Surrogate-model predictions for materials that may not exist (not first-principles results)

[ML-RPBE] orthorhombic NiW₃Si₃ (Cmcm, orthorhombic), (130) face: O adsorption energy (RPBE) = -1.01 eV
[ML-DFT-r2SCAN] TiCuSi2NiPd (P3m1), (11-20) surface: ΔE_O* (r2SCAN) = -1.71 eV
[an ML model of the study of adsorption in HSE06+D4 (starting from r2SCAN+rVV10's structures)] Re3Co8Si5 (Pm-3m), (110) surface: adsorption energy of oxygen from HSE06 with the D4 dispersion correction = -0.94 eV
[an ML model of the study of adsorption in HSE06+D4 (starting from r2SCAN's structures)] orthorhombic BiSr₂KO₅ (Immm, orthorhombic), (110) face: adsorption energy of nitrogen from HSE06 with the D4 dispersion correction = 1.89 eV
[an ML model of the study of adsorption in HSE06+D4 (starting from r2SCAN's structures)] hexagonal TeBO (P6₃/mmc, hexagonal), (0001) face: CO adsorption energy (HSE06+D4) = -0.18 eV
[an ML model of the study of adsorption in HSE06 (starting from r2SCAN's structures)] trigonal CoSi₄ (P3̄m1, trigonal), (0001) face: HSE06 ΔE_ads(H) = -0.38 eV
[an ML model of the study of adsorption in HSE06 (starting from r2SCAN+rVV10's structures)] antiperovskite InNi₃C, (221) face: HSE06 ΔE_ads(H) = -0.66 eV
[ML-RPBE] hexagonal V₂Ti₃Si₃ (P6₃/mcm, hexagonal), (112̄0) face: H adsorption energy (RPBE) = -1.00 eV
[ML-RPBE] TiTaC2 (Imm2), (101) surface: H adsorption energy (RPBE) = -0.16 eV
[ML-RPBE] Nd2ScSi4 (Immm), (001) surface: DFT-RPBE OH adsorption energy = -1.43 eV
[ML-DFT-r2SCAN] orthorhombic NiHo₂Ge₆ (Amm2, orthorhombic), (102) face: ΔE_F* (r2SCAN) = -2.10 eV
[an ML model of the study of adsorption in HSE06+D4 (starting from r2SCAN+rVV10's structures)] monoclinic Mg₃Y₂P₄ (P2/m, monoclinic), (100) face: adsorption energy of sulfur from HSE06 with the D4 dispersion correction = -0.86 eV
[ML-RPBE] tetragonal HoLiSe₂ (P4̄2₁m, tetragonal), (001) face: DFT-RPBE CO adsorption energy = -0.35 eV
[ML-RPBE] Fe3Rh (Immm), (103) surface: H adsorption energy (RPBE) = -0.47 eV
[ML-RPBE] cubic InCo₃O (Pm3̄m, cubic), (110) face: DFT-RPBE CO adsorption energy = -1.72 eV
[ML-RPBE] trigonal Fe₃Mn₂V₄ (P3̄m1, trigonal), (101̄2) face: H adsorption energy (RPBE) = -0.72 eV